Approximate values from a learned model for materials that may not exist (not first-principles results)

Within ML-r2SCAN+rVV10 with HSE06 band edges, monolayer PtS2 on Sc(10-10) (remark: this method failed a lab check) is found to have an n-type barrier height of 1.87 eV.

Within ML-r2SCAN+rVV10 with HSE06 band edges, monolayer GeSe on Ir(100) (remark: this method failed a lab check) is found to have an n-type barrier height of 0.72 eV.

Within ML-r2SCAN+rVV10 with HSE06 band edges, the VS₂/1L α-In₂Se₃ (tetrahedral In down) junction (remark: this method failed a lab check) is found to have an n-type barrier height of 1.28 eV.

Within ML-r2SCAN+rVV10 with HSE06 band edges, the Pd(111)/1L TiS₃ junction (remark: this method failed a lab check) is found to have an n-type barrier height of 0.33 eV.

the Mg(0001)/1L antimonene junction was studied in ML-r2SCAN+rVV10 with HSE06 band edges (remark: this method failed a lab check), where its n-type barrier height equals 0.67 eV.

Within ML-r2SCAN+rVV10 with HSE06 band edges, monolayer WSSe (Se side down) on Ru(11-20) (remark: this method failed a lab check) is found to have an n-type barrier height of 1.04 eV.

the Au(110)/1L ZrS₂ junction was studied in ML-r2SCAN+rVV10 with HSE06 band edges (remark: this method failed a lab check), where its n-type barrier height equals 0.33 eV.

the Td-WTe₂/1L WSi₂N₄ junction was studied in ML-r2SCAN+rVV10 with HSE06 band edges (remark: this method failed a lab check), where its n-type barrier height equals 1.58 eV.

Within ML-r2SCAN+rVV10 with HSE06 band edges, the Rh(110)/1L SnO junction (remark: this method failed a lab check) is found to have an n-type barrier height of 2.12 eV.

Within ML-r2SCAN+rVV10 with HSE06 band edges, the NiAl(110)/1L arsenene junction (remark: this method failed a lab check) is found to have an n-type barrier height of 0.66 eV.

Within ML-r2SCAN+rVV10 with HSE06 band edges, the ZrSiS/1L α-In₂Se₃ (octahedral In down) junction (remark: this method failed a lab check) is found to have an n-type barrier height of -0.18 eV.

Within ML-r2SCAN+rVV10 with HSE06 band edges, the Rh(01-12)/1L PtS₂ junction (remark: this method failed a lab check) is found to have an n-type barrier height of 1.28 eV.

the Pd(111)/1L ZrS₂ junction was studied in ML-r2SCAN+rVV10 with HSE06 band edges (remark: this method failed a lab check), where its n-type barrier height equals 0.62 eV.

monolayer GeSe on Sn(100) was studied in ML-r2SCAN+rVV10 with HSE06 band edges (remark: this method failed a lab check), where its n-type barrier height equals 0.90 eV.

the Pt(111)/1L BiOCl junction was studied in ML-r2SCAN+rVV10 with HSE06 band edges (remark: this method failed a lab check), where its n-type barrier height equals 0.49 eV.

Within ML-r2SCAN+rVV10 with HSE06 band edges, the Pd(111)/1L SnO junction (remark: this method failed a lab check) is found to have an n-type barrier height of 1.89 eV.

Within ML-r2SCAN+rVV10 with HSE06 band edges, the Pb(100)/1L ZrS₃ junction (remark: this method failed a lab check) is found to have an n-type barrier height of 0.08 eV.

the Mg(0001)/1L GeS junction was studied in ML-r2SCAN+rVV10 with HSE06 band edges (remark: this method failed a lab check), where its n-type barrier height equals 0.69 eV.

the Mo(100)/1L arsenene junction was studied in ML-r2SCAN+rVV10 with HSE06 band edges (remark: this method failed a lab check), where its n-type barrier height equals 1.12 eV.

Within ML-r2SCAN+rVV10 with HSE06 band edges, monolayer PtSe2 on TiN(100) (remark: this method failed a lab check) is found to have an n-type barrier height of 0.49 eV.

Within ML-r2SCAN+rVV10 with HSE06 band edges, the 1T-TaS₂/1L HfSe₂ junction (remark: this method failed a lab check) is found to have an n-type barrier height of 0.46 eV.

Within ML-r2SCAN+rVV10 with HSE06 band edges, the Mg(10-10)/1L α-In₂Se₃ (tetrahedral In down) junction (remark: this method failed a lab check) is found to have an n-type barrier height of 0.01 eV.

the NiAl(110)/1L ZrS₂ junction was studied in ML-r2SCAN+rVV10 with HSE06 band edges (remark: this method failed a lab check), where its n-type barrier height equals 0.39 eV.

Within ML-r2SCAN+rVV10 with HSE06 band edges, monolayer PtS2 on Ti2CCl2 (remark: this method failed a lab check) is found to have an n-type barrier height of 0.49 eV.

Within ML-r2SCAN+rVV10 with HSE06 band edges, monolayer TiS3 on 1T-TaSe2 (remark: this method failed a lab check) is found to have an n-type barrier height of 0.45 eV.

the TaS₂/1L SnSe junction was studied in ML-r2SCAN+rVV10 with HSE06 band edges (remark: this method failed a lab check), where its n-type barrier height equals 1.57 eV.

Within ML-r2SCAN+rVV10 with HSE06 band edges, the Pb(111)/1L MoSi₂N₄ junction (remark: this method failed a lab check) is found to have an n-type barrier height of 0.11 eV.

the In(001)/1L HfSe₂ junction was studied in ML-r2SCAN+rVV10 with HSE06 band edges (remark: this method failed a lab check), where its n-type barrier height equals 0.21 eV.

Within ML-r2SCAN+rVV10 with HSE06 band edges, the Ru(10-11)/1L WSSe (S side down) junction (remark: this method failed a lab check) is found to have an n-type barrier height of 0.74 eV.

monolayer arsenene on Pd(111) was studied in ML-r2SCAN+rVV10 with HSE06 band edges (remark: this method failed a lab check), where its n-type barrier height equals 0.99 eV.

the NiSi₂(110)/1L MoS₂ junction was studied in ML-r2SCAN+rVV10 with HSE06 band edges (remark: this method failed a lab check), where its n-type barrier height equals 0.73 eV.

monolayer GaSe on Au(110) was studied in ML-r2SCAN+rVV10 with HSE06 band edges (remark: this method failed a lab check), where its n-type barrier height equals 0.81 eV.